Machine-learning estimates, not calculations

1. Cd2GeAs4(001)/Cs2TeCl6(100) interface: estimated r2SCAN+rVV10 work of separation 0.3 J/m²
2. TaP(001)/RuB2(100) interface: estimated r2SCAN+rVV10 work of separation 4.6 J/m²